Estimates, from a fitted model

Columns: ML-estimated band gap [electronvolts]; ML-estimated thermal conductivity k [W/(m K)]; ML-estimated highest phonon frequency [cm^-1]
Al0.815As1.2Cu0.88S0.8Si0.17 is 1.55 2.3 484
AgVS0.21Se1.79 (I-42d) is 0.53 0.60 342
Na2MgSn1.9Hf0.1Se6 is 2.14 0.8 307
yttrium gadolinium oxide (Y0.6Gd1.4O3) is 5.35 5.1 606
potassium terbium samarium sulfide (KTb0.8Sm0.2S2) is 3.60 2.5 274
Si0.5Ge0.5Sn is 0.62 9 369
sodium silver sulfide (Na1.98Ag0.02S5) is 2.27 1.3 492
PtSe is 0.76 11 275